Machine-learning estimates, not calculations

compound & space group & case & theory & remark & result \\
\hline
monoclinic HfO2 & - & complex of a vacant Hf site and a Na atom at an interstitial site & ML-predicted HSE06 & shallow levels aren't counted & transition level above valence band (+1/0) 1.52 eV \\
rock-salt MgO & - & nearest-neighbor pair of substitutional Na on the Mg sublattice and C substituting for O & ML-estimated HSE06 & - & binding energy when E_F lies at mid-gap 0.07 eV \\
diamond cubic Si & Fd-3m & P on Si's site next to interstitial Mn & estimated HSE06 & - & pair binding energy (P_Si(+1) + Mn_i(+1) → P_Si–Mn_i(+2)) -0.32 eV \\
CaF2 & - & In on interstitial sites [+3], fluorite-type & surrogate HSE06 & - & activation energy for migration 2.27 eV \\
beta-Ga2O3 & - & complex of iron substituting for gallium and substitutional silicon on the oxygen sublattice & ML-predicted HSE06 & - & pair binding energy for a Fermi level at the host's own trapped hole's level 0.37 eV \\
ZnTe & F-43m & La on Zn's site next to interstitial Li & estimated HSE06 & - & binding energy (positive if they attract) (La_Zn(+1) + Li_i(+1) → La_Zn–Li_i(+2)) -0.16 eV \\
HfZrO4 & Pc & substitutional Cu on the Hf site immediately neighbouring Be at an interstitial site, an ordered alloy & ML-predicted HSE06 & shallow levels aren't counted & CBM-referenced depth of ε(+2/+1) 5.09 eV \\
sapphire (Al2O3) & - & La_Al substitutional defect and substitutional W on the Al site side by side & estimated HSE06 & - & binding energy (positive if they attract) (Fermi level at the valence band's top) -0.77 eV \\
wurtzite AlN & - & C on N's site next to Cl on N's site & surrogate HSE06 & shallow levels aren't counted & transition level above valence band (+2/+1) 0.68 eV \\
wurtzite GaN & - & one Cr atom in an interstitial position as a nearest neighbour of Hf on the Ga sublattice & surrogate HSE06 & shallow levels aren't counted & +2/+1 thermodynamic level (from VBM) 2.1 eV \\
4H-SiC & - & Cl on Si's site next to Ga on Si's site & ML-predicted HSE06 & - & binding energy associated with Cl_Si(+1) + Ga_Si(-1) → Cl_Si–Ga_Si(0) 0.73 eV \\
C & Fd-3m & P on C's site next to Zn on C's site & ML-estimated HSE06 & - & binding energy of the neutral pair 4.34 eV \\